Estimates, from a fitted model

compound | ML-estimated compression modulus [GPa]
Ag0.24Pt0.76Te2, 61
Ge₂S₂O₇, 20.1
tetragonal YbNiGe₃ (I4mm), 92
Tc0.71Mo0.29, 285
tetragonal Mn₂PbO₄ (I4₁/a), 107
Bi2Fe, 61
CaCoO₂, 109
Ba₀.₆Sr₀.₄BrF, 44.6
YMn₇O₁₂, 180
InFe₂, 114
Re₂O, 340
GdCCl, 43.8
Be(AlH₄)₂, 14.5
DyInIrO₅, 178
Rb₀.₈₃Fe₁.₇₂Se₁.₅S₀.₅, 25.9
La₄SrCd₂CS₁₁, 61